ML-HSE06 predicts that Mn5SrCl12 (C2/m) has an estimated energy gap of 4.98 eV.
ML-HSE06 gives Sn9As6OS2 (P1) an estimated energy gap of 0.00 eV.
ML-HSE06 predicts that SrS2TiTaN5 (Cc) has an estimated energy gap of 2.05 eV.
ML-HSE06 predicts that B3N3H3Cl3 (Pnma) has an estimated energy gap of 6.88 eV.
ML-HSE06 gives Mg9Cd3Po4Te8 (P-1) an estimated energy gap of 2.10 eV.
ML-HSE06 predicts that Bi2Ac4O (I4/mmm) has an estimated energy gap of 0.00 eV.
ML-HSE06 predicts that AuTi6HfN2 (Pm) has an estimated energy gap of 0.00 eV.
ML-G0W0 with spin-orbit coupling gives Ga3PrO6 (P3m1) (remark: 4f levels left out) an estimated energy gap of 4.73 eV.
ML-HSE06 predicts that Al8C3N4 (R-3m) has an estimated energy gap of 0.06 eV.
an ML model of an optimally tuned hybrid with spin-orbit coupling predicts that InClF2 (C2/m) has an estimated energy gap of 6.80 eV.
ML-HSE06 gives VCa2F8 (C2/m) an estimated energy gap of 3.47 eV.
ML-DD-r2SCANH with spin-orbit coupling predicts that InMg2AsP4 (P-1) has an estimated energy gap of 2.12 eV.
ML-G0W0 with spin-orbit coupling predicts that Mg4Se3Te (R3m) has an estimated energy gap of 3.11 eV.
ML-HSE06 gives Mg4Cd8Se8SO3 (P2/m) an estimated energy gap of 1.50 eV.
ML-HSE06 gives Mn4C9 (R3c) an estimated energy gap of 0.13 eV.
ML-HSE06 gives Ag4CuI5 (P-1) an estimated energy gap of 2.46 eV.
ML-HSE06 predicts that Sc2AgSbAu2Se6 (P2/c) has an estimated energy gap of 1.25 eV.
ML-HSE06 predicts that In3BiSe5S (C2/m) has an estimated energy gap of 1.29 eV.
ML-G0W0 with spin-orbit coupling predicts that Mg3Si2Hg3Ge4As12 (P-1) has an estimated energy gap of 0.86 eV.
ML-GW (G₀W₀@r2SCAN) gives NaBS2O8 (P2/c) an estimated energy gap of 10.47 eV.
ML-HSE06 predicts that SrB2H4C4N6O4 (Pna2_1) has an estimated energy gap of 6.14 eV.
ML-HSE06 predicts that InTe2 (Pnnm) has an estimated energy gap of 0.00 eV.
ML-HSE06 gives FeYLiGe3SbN5 (P31c) an estimated energy gap of 0.68 eV.
ML-HSE06 gives Pb2Pd9Rb8Se3S12 (Fmmm) an estimated energy gap of 1.80 eV.